Within ML-r²SCAN with HSE06 band edges, a Zn dopant on a Tb site (Zn(Tb)) in tetragonal TbSF (space group P4/nmm, #129) (remark: further charges may be stable; 4f levels left out) is found to have a transition level above valence band (0/-1) of 0.4 eV.